compound & symmetry & system & functional & remark & result \\
\hline
MnCa4NaKH2O7 & P21/m & - & ML-r2SCAN meta-GGA & - & static permittivity 13 \\
Y$_{0.45}$Hf$_{0.45}$Zr$_{0.1}$O$_{1.775}$ glass & - & - & ML-r2SCAN+rVV10 & a learned potential made the glass & formation energy -3.8 eV/atom \\
UPdPt$_{4}$ & F$\bar{4}$3m & - & ML-PBEsol + SOC & - & phonon-limited resistivity at 300 K 56 μΩ cm \\
Cu$_{3}$Au(111)/BaO-terminated BaZrO$_{3}$(001) & - & - & ML-r2SCAN+rVV10 with HSE06 band edges & - & electron barrier 2.1 eV \\
Er$_{3}$NiAu$_{2}$ & P4/mmm & - & ML-r2SCAN meta-GGA & - & shear modulus 37 GPa \\
YZr16Si8Rh7 & R3m & (01-18) surface & ML-r2SCAN meta-GGA & - & surface energy 1.9 J/m2 \\
CaSc$_{2}$N & P$\bar{3}$m1 & - & ML-r2SCAN+rVV10 & - & energy of formation -1.0 eV/atom \\
Sn-doped Cu at 400 K & - & - & ML-r2SCAN meta-GGA & - & free energy of segregation to grain boundaries -0.6 eV \\
BeZnSn$_{2}$Sb$_{4}$ & I$\bar{4}$2m & - & ML-r2SCAN+rVV10 & - & shear modulus 30 GPa \\
MgGa$_{2}$Te$_{4}$(100) surface & I$\bar{4}$ & from the bulk band edges & ML-HSE06 hybrid DFT & - & ionization energy 6.3 eV \\
SrSnSiO$_{5}$(100) surface & C2/c & - & ML-r2SCAN meta-GGA & - & ionization energy 6.4 eV \\
K(110)/VN(110) & - & - & ML-r2SCAN+rVV10 & this method failed a lab check & work of separation 1.2 J/m² \\
ordered Na$_{1.5}$Li$_{0.5}$MnSi$_{4}$O$_{10}$(010) surface & P$\bar{1}$ & - & ML-r2SCAN meta-GGA & - & ionization energy 4.5 eV \\
Hf$_{2}$TaFe & P4/mmm & - & ML-r2SCAN meta-GGA & without LO-TO splitting & top optical phonon 203 cm-1 \\
Th12Ba & Pmmm & - & ML-r2SCAN meta-GGA & - & plasma frequency 3.4 eV \\
MgCrTiS$_{4}$ & Imma & - & ML-GW (G0W0@HSE06) & - & estimated band gap 1.3 eV \\
Zr & P6/mmm & dilute Mg solute & ML-r2SCAN meta-GGA & - & heat of solution from its element 0.3 eV \\
NaSbSeO6 & P312 & (0001) surface & ML-r2SCAN meta-GGA & - & ionization energy 6.5 eV \\
CuTaO$_{3}$(10$\bar{1}$1) surface & R$\bar{3}$c & - & ML-r2SCAN meta-GGA & - & ionization energy 5.2 eV \\
Ba2Tl5B5O17 & P-1 & - & ML-r2SCAN meta-GGA & without LO-TO splitting & top optical phonon 1262 cm-1 \\
PdS$_{2}$O$_{6}$ & R3 & - & ML-r2SCAN+U+rVV10 & - & hole mass 5 m_e \\
a-Zr$_{0.7}$Ta$_{0.3}$O$_{2.15}$/Ge & - & - & ML-r2SCAN with hybrid band edges & a learned potential made the glass; this method failed a lab check & electron barrier 2.0 eV \\
BaGa6HgIn6O14 & R-3 & (02-21) surface & ML-r2SCAN meta-GGA & - & ionization energy 4.7 eV \\
amorphous Ti50Cu40Si10 oxide & - & - & ML-r2SCAN meta-GGA & a learned potential made the glass & static dielectric constant 20 \\
amorphous SiO$_{2}$/HfO$_{2}$ with a mixed-oxide dipole layer (75% Dy, 25% Ag) & - & - & ML-r2SCAN meta-GGA & a learned potential made the glass; this method failed a lab check; the HfO2 is largely crystalline & threshold shift -0.69 V \\
LuRe6MoC4 & Cmcm & - & ML-r2SCAN meta-GGA & - & estimated band gap 0.0 eV \\
Rb$_{3}$Ga$_{4}$AgTe$_{4}$Se$_{4}$ & I2$_{1}$2$_{1}$2$_{1}$ & - & ML-HSE06 hybrid DFT & - & electronic permittivity 5.8 \\
R-3 CrGeTe3(0001) on F-43m ZnTe(100) & - & - & ML-r2SCAN+rVV10 with HSE06 band edges & - & valence offset (film less substrate) -0.5 eV \\
Sn(NH2)2F2 & C2/m & - & ML-r2SCAN+rVV10 & - & hole mass 1.7 m_e \\
amorphous As29Se39Te32 & - & - & ML-r2SCAN with HSE06's shift & a learned potential made the glass; this method failed a lab check & estimated Tauc gap 1.0 eV \\
MnNi$_{2}$Sn$_{3}$ & Cmmm & - & ML-r2SCAN meta-GGA & - & shear modulus 53 GPa \\
C$_{10}$H$_{24}$N$_{2}$O$_{2}$ & P2$_{1}$ & - & ML-r2SCAN meta-GGA & - & electronic permittivity 2.3 \\